Machine-learning estimates for real and hypothetical materials (not calculations):

Within an ML model of a dielectric-dependent hybrid with spin–orbit coupling, β-Al0.25In0.25Ga1.5O3/β-In0.5Al0.5GaO3 on a (−201) β-Al0.25In0.25Ga1.5O3 substrate (remark: this method failed a lab check) is found to have a conduction band offset of β-Al0.5In0.5GaO3 with respect to β-Al0.25In0.25Ga1.5O3 of 0.05 eV.
Within ML-r²SCAN, Sr3ZnTa2O9 (space group P-3m1) is found to have a me* of 0.96 m₀.
Within ML-r2SCANh, Ba21LuNi7Bi3N14O13 (space group P2) (remark: without LO-TO splitting) is found to have a top zone-centre optical mode of 817 1/cm.
Within ML-r²SCAN, Ga0.73Sr0.15Mg0.12O1.152N0.142 glass (remark: a learned potential made the glass) is found to have a formation energy per atom of -2.25 eV per atom.
a film of cubic PbSe(110) on orthorhombic PdGe(011) was studied in ML-r2SCAN+rVV10 (remark: this method failed a lab check), where its work of separation equals 1.01 J/m^2.
Within ML-r²SCAN, TaPtW (space group Fmm2) is found to have a predicted E_gap of 0.00 eV.
ScVN2 (space group Fd-3m) was studied in ML-r²SCAN, where its shear modulus equals 180 GPa.
ZnS0.0625Se0.9375/Al0.1875Ga0.8125As0.8125P0.1875 on GaAs(001) was studied in ML-HSE06 with spin–orbit coupling (remark: this method failed a lab check), where its conduction band offset of Al0.1875Ga0.8125As0.8125P0.1875 with respect to ZnS0.0625Se0.9375 equals 0.14 eV.
Within ML-r2SCAN+rVV10, CuAgGe2Se8 (space group P1) is found to have an E_f of -0.17 eV per atom.
CdZnAs2O7 (space group P21/c) was studied in ML-HSE06, where its clamped-ion dielectric permittivity ε(∞) equals 3.22.
Cl on O's site in Ag2InAlO4 (space group P-3m1) was studied in ML-r2SCAN with HSE06 band edges (remark: further charges may be stable), where its (+1/0) level relative to the valence band maximum equals 1.98 eV.
Y(0001) on YPO4(100) was studied in ML-r2SCAN+rVV10 (remark: this method failed a lab check), where its work of separation equals 1.24 J/m^2.
A neutral vacancy on the N sublattice (V(N)) in YHf3N4 (space group C2/m) (N-rich) was studied in ML-r²SCAN, where its ΔEf equals 3.86 eV.
Cr2SiTe4 (space group Fd-3m) was studied in ML-r²SCAN, where its predicted E_gap equals 0.00 eV.
amorphous Ge13Si13As13Te55Se6 was studied in ML-r2SCAN+D3 (remark: a learned potential made the glass), where its formation energy per atom equals 0.03 eV per atom.
Within ML-r2SCAN+rVV10, TaTl3Zn2Te2Se4 (space group Fmm2) is found to have an effective mass (holes) of 0.68 m₀.